1. Ca5Ga8Si3Ge2 (I4mm): ML-r²SCAN imaginary dielectric function ε_2 (interband only) at 2 eV 25.4
2. La3MgZn8 (R3m): ML-r²SCAN imaginary dielectric function ε_2 (interband only) at 2 eV 25.6
3. Pd4RhPtSn2 (P-6m2): ML-r²SCAN imaginary dielectric function ε_2 (interband only) at 2 eV 19.6
4. CaMg9ZrAg15Ru (Pnma): ML-r²SCAN imaginary dielectric function ε_2 (interband only) at 2 eV 14.3
5. Ta4AlC3 MAX phase: ML-r²SCAN imaginary dielectric function ε_2 (interband only) at 2 eV 29.9
6. Ca5Sc2Cu5Ge4 (Immm): ML-r²SCAN imaginary dielectric function ε_2 (interband only) at 2 eV 15.6
7. Zr2Ru5SnY2 (P4/mbm): ML-r²SCAN imaginary dielectric function ε_2 (interband only) at 2 eV 19.5
8. Hf4AgMg (P4/mmm): ML-r²SCAN imaginary dielectric function ε_2 (interband only) at 2 eV 22.1
9. MoRh6Ti (P4/mmm): ML-r²SCAN imaginary dielectric function ε_2 (interband only) at 2 eV 52.0
10. Cs2AuGa7 (R-3m): ML-r²SCAN imaginary dielectric function ε_2 (interband only) at 2 eV 24.0
11. Ti2NbSc8 (C2/m): ML-r²SCAN imaginary dielectric function ε_2 (interband only) at 2 eV 18.2
12. Ni2YSb (P4/mmm): ML-r²SCAN imaginary dielectric function ε_2 (interband only) at 2 eV 14.9
13. ZrTiV6 (Pmm2): ML-r²SCAN imaginary dielectric function ε_2 (interband only) at 2 eV 25.4
14. Mn7Al14GaNi16Sn2 (P-3m1): ML-r²SCAN imaginary dielectric function ε_2 (interband only) at 2 eV 13.0
15. CaRh3Sb2 (C2/m): ML-r²SCAN imaginary dielectric function ε_2 (interband only) at 2 eV 18.1
16. W2N (P42/mnm): ML-r²SCAN imaginary dielectric function ε_2 (interband only) at 2 eV 20.7
17. Ni7MgAs2Te2 (I4/mmm): ML-r²SCAN imaginary dielectric function ε_2 (interband only) at 2 eV 16.9
18. La6Ru2Pd (C2/m): ML-r²SCAN imaginary dielectric function ε_2 (interband only) at 2 eV 20.2
19. Th2PbS (R3m): ML-r²SCAN imaginary dielectric function ε_2 (interband only) at 2 eV 16.6
20. Lu3O2Ga3 (Cmcm): ML-r²SCAN imaginary dielectric function ε_2 (interband only) at 2 eV 15.8
21. Ti2ThHf2 (P4/mbm): ML-r²SCAN imaginary dielectric function ε_2 (interband only) at 2 eV 25.9
22. Sr2TaTi5TeC5 (P3m1): ML-r²SCAN imaginary dielectric function ε_2 (interband only) at 2 eV 11.0
23. Sr6In2N (Fm-3m): ML-r²SCAN imaginary dielectric function ε_2 (interband only) at 2 eV 12.4
24. Ag3TiSeS3 (Cm): ML-r²SCAN imaginary dielectric function ε_2 (interband only) at 2 eV 2.18